Estimated by a model fitted to DFT

With estimated r2SCAN+rVV10, we obtain for the YIr2(110)/Th(110) interface an interface separation energy of 4.2 J m⁻².

Calculations on the Zn(0001)/Mo3Te4(10-11) interface with estimated r2SCAN+rVV10 yield an interface separation energy of 0.8 J m⁻².

With estimated r2SCAN+rVV10, we obtain for the TiB2(0001)/Rb2PtS2(001) interface (remark: this method failed a lab check: work of separation) an interface separation energy of 0.7 J m⁻².

Calculations on the AcH2(111)/Pt2Ge3(100) interface with estimated r2SCAN+rVV10 yield an interface separation energy of 2.1 J m⁻².

Calculations on the ZrAl3(101)/Ti(0001) interface with estimated r2SCAN+rVV10 yield an interface separation energy of 3.8 J m⁻².

With estimated r2SCAN+rVV10, we obtain for the Fe3Al2Si4(010)/BaTe(100) interface (remark: this method failed a lab check: work of separation) an interface separation energy of 0.8 J m⁻².

Calculations on the PtSn(10-11)/FePd(101) interface with estimated r2SCAN+rVV10 yield an interface separation energy of 2.7 J m⁻².

With estimated r2SCAN+rVV10, we obtain for Pt3Sn(111)/Li2CO3(001) (zabuyelite type) (remark: this method failed a lab check: a work of adhesion's change between two substrates) a work of interfacial separation per unit area of 0.5 J m⁻².

With estimated r2SCAN+rVV10, we obtain for the MnO2(110)/HfSe2(0001) interface an interface separation energy of 0.4 J m⁻².

With estimated r2SCAN+rVV10, we obtain for the LaCuO3(11-20)/AlB2-type YSi2(10-10) interface an interface separation energy of 3.2 J m⁻².

Calculations on Fd-3m Ti2C(100) on I4/mmm Sr2ZnN2(001) with estimated r2SCAN+rVV10 (remark: this method failed a lab check: work of separation) yield an interface separation energy of 1.4 J m⁻².

With estimated r2SCAN+rVV10, we obtain for Im-3m Ir3Ge7(110) on P213 PdGa(110) an interface separation energy of 2.5 J m⁻².